Machine-learning estimates, not calculations

ML-r²SCAN+rVV10 run on BaMg2As2(0001)/tetragonal BaTiO3(210) interface finished: work of separation per unit area = 1.3 J/m²
ML-r²SCAN+rVV10 run on P63/mmc Dy(0001) on R-3m RbYS2(10-11) (remark: this method failed a lab check: work of separation) finished: work of separation per unit area = 0.9 J/m²
ML-r²SCAN+rVV10 run on OsAl2(001)/CdTe(100) interface finished: work of separation per unit area = 1.1 J/m²
ML-r²SCAN+rVV10 run on Fm-3m Pt(100) on R-3m TlErS2(0001) (remark: this method failed a lab check: work of separation) finished: work of separation per unit area = 1.2 J/m²
ML-r²SCAN+rVV10 run on Pt(111)/AlB2(0001) interface finished: work of separation per unit area = 5.6 J/m²
ML-r²SCAN+rVV10 run on Cmcm AgCuS(001) on Fd-3m Si(111) finished: work of separation per unit area = 2.3 J/m²
ML-r²SCAN+rVV10 run on Ba2ZrS4(001)/triclinic HfZrO4(001) [baddeleyite (001)] interface finished: work of separation per unit area = 1.1 J/m²
ML-r²SCAN+rVV10 run on TaRu(101)/InSb(110) interface (remark: this method failed a lab check: work of separation) finished: work of separation per unit area = 1.9 J/m²
ML-r²SCAN+rVV10 run on V6Si5(011)/ZnF2(110) interface (remark: this method failed a lab check: work of separation) finished: work of separation per unit area = 1.3 J/m²
ML-r²SCAN+rVV10 run on Pnma PdGe(101) on P63mc BeO(10-10) (remark: this method failed a lab check: work of separation) finished: work of separation per unit area = 0.7 J/m²
ML-r²SCAN+rVV10 run on MgPd(110)/Ta2GaC(0001) interface finished: work of separation per unit area = 3.5 J/m²
ML-r²SCAN+rVV10 run on YAg(110)/SiC(110) (F-43m) interface (remark: this method failed a lab check: work of separation) finished: work of separation per unit area = 2.8 J/m²
ML-r²SCAN+rVV10 run on CoPt(001)/CuAl(001) interface finished: work of separation per unit area = 3.9 J/m²
ML-r²SCAN+rVV10 run on Ni3Se2(01-12)/NiSi(111) interface finished: work of separation per unit area = 1.4 J/m²
ML-r²SCAN+rVV10 run on Pm-3m MgPd(110) on R-3m KHoS2(0001) (remark: this method failed a lab check: work of separation) finished: work of separation per unit area = 0.3 J/m²
ML-r²SCAN+rVV10 run on P6/mmm AlB2(0001) on P2/c ScNbO4(110) (remark: this method failed a lab check: work of separation) finished: work of separation per unit area = 1.1 J/m²
ML-r²SCAN+rVV10 run on NbIr(100)/AlF3(11-20) interface (remark: this method failed a lab check: work of separation) finished: work of separation per unit area = 1 J/m²
ML-r²SCAN+rVV10 run on TiSb2(110)/Ta(110) interface finished: work of separation per unit area = 3.4 J/m²
ML-r²SCAN+rVV10 run on TiC(100)/CoGe(100) interface finished: work of separation per unit area = 2.4 J/m²
ML-r²SCAN+rVV10 run on YSi(111)/ZrSe3(001) interface (remark: this method failed a lab check: work of separation) finished: work of separation per unit area = 1.1 J/m²
ML-r²SCAN+rVV10 run on Ti(0001) on TiSi-ended Ti5Si3(0001) (Mn5Si3 structure) (remark: this method has passed no lab check, and failed one on pairs that react) finished: interface separation energy = 4.3 J/m²
ML-r²SCAN+rVV10 run on Pm-3m TiIr3(111) on Pm-3m BaMoO3(111) finished: work of separation per unit area = 4.1 J/m²
ML-r²SCAN+rVV10 run on Immm CsS(101) on I41/amd TiO2(112) finished: work of separation per unit area = 0.3 J/m²
ML-r²SCAN+rVV10 run on R-3m RbDyO2(0001) on Fddd Ag2SO4(001) finished: work of separation per unit area = 0.5 J/m²
ML-r²SCAN+rVV10 run on HfSi(001)/PbSe(111) interface (remark: this method failed a lab check: work of separation) finished: work of separation per unit area = 1 J/m²
ML-r²SCAN+rVV10 run on InTe(111)/Gd3BiO3(001) interface (remark: this method failed a lab check: work of separation) finished: work of separation per unit area = 0.7 J/m²
ML-r²SCAN+rVV10 run on AlAs(110)/LaCuOSe(100) interface finished: work of separation per unit area = 0.8 J/m²
ML-r²SCAN+rVV10 run on ZnCN2(110)/SmSF(001) interface finished: work of separation per unit area = 0.4 J/m²
ML-r²SCAN+rVV10 run on P6/mmm ThNi2(10-10) on Fm-3m LaMg3(110) finished: work of separation per unit area = 3.1 J/m²
ML-r²SCAN+rVV10 run on Fm-3m Cu(111) on Fm-3m Th(100) finished: work of separation per unit area = 2.9 J/m²
ML-r²SCAN+rVV10 run on Sr4As2O(001)/Ca2Si(001) interface finished: work of separation per unit area = 0.9 J/m²
ML-r²SCAN+rVV10 run on V3B2(201)/Mo2B(001) interface finished: work of separation per unit area = 5.6 J/m²